* Sc₂CF₂ (P3̄m1, #164), zirconium substituting for scandium: ML-HSE06 (remark: further charges may be stable) E(+/0) - E_VBM 1.80 eV
* CaMnSiS₄ (Ama2, #40), silicon-on-manganese antisite: ML-HSE06 (remark: further charges may be stable) E(+/0) - E_VBM 1.59 eV
* Cu₂Ga₂Te₃S (C2, #5), promethium substituting for copper: ML-HSE06 (remark: further charges may be stable; 4f levels left out) E(+/0) - E_VBM 1.04 eV
* YB₂O₄F (P3₂, #145), oxygen interstitial: ML-HSE06 (remark: further charges may be stable) E(+/0) - E_VBM 1.03 eV
* lead zirconium oxide (PbZr₂O₆) (P3̄1m, #162), carbon substituting for oxygen: ML-r²SCAN with HSE06 band edges (remark: further charges may be stable) E(+/0) - E_VBM 2.56 eV
* holmium tantalum oxide (HoTaO₄) (C2/c, #15), chlorine substituting for oxygen: ML-HSE06 (remark: further charges may be stable; 4f levels left out) E(+/0) - E_VBM 4.38 eV
* ordered Sn₀.₅Ge₀.₅O₂ (Cmmm, #65), praseodymium substituting for germanium: ML-HSE06 (remark: further charges may be stable; 4f levels left out) E(+/0) - E_VBM 0.11 eV
* Ta2O5 (Cm), Co on Ta's site: ML-r²SCAN with HSE06 band edges (remark: further charges may be stable) E(+/0) - E_VBM 0.87 eV
* ordered Hg₀.₂₅Cd₀.₇₅Se (P2₁, #4), selenium-on-mercury antisite: ML-r²SCAN+rVV10 with HSE06 band edges (remark: further charges may be stable) E(+/0) - E_VBM 0.34 eV
* zinc vanadium oxide (ZnV₂O₆) (C2/m, #12), hydrogen interstitial: ML-DD-RSH-CAM (remark: further charges may be stable) E(+/0) - E_VBM 2.12 eV
* AgSnO(AsO₄) (C2/c, #15), fluorine substituting for oxygen: ML-r²SCAN with HSE06 band edges (remark: further charges may be stable) E(+/0) - E_VBM 2.27 eV
* ordered Hf₀.₅Ti₀.₅S₂ (I4₁/a, #88), niobium substituting for titanium: ML-HSE06 (remark: further charges may be stable) E(+/0) - E_VBM 1.07 eV
* Ga8SbAs7 (F-43m), Si on Ga's site: ML-HSE06 (remark: further charges may be stable) E(+/0) - E_VBM 0.93 eV
* dysprosium oxide (Dy₂O₃) (C2/m, #12), zirconium substituting for dysprosium: ML-DD-RSH-CAM (remark: further charges may be stable; 4f levels left out) E(+/0) - E_VBM 5.88 eV
* Ca₃GeO (Pm3̄m, #221), strontium substituting for calcium: ML-HSE06 (remark: further charges may be stable) E(+/0) - E_VBM 0.01 eV
* yttrium molybdenum oxide (Y₂Mo₃O₁₂) (Pba2, #32), fluorine substituting for oxygen: ML-r²SCAN with HSE06 band edges (remark: further charges may be stable) E(+/0) - E_VBM 4.13 eV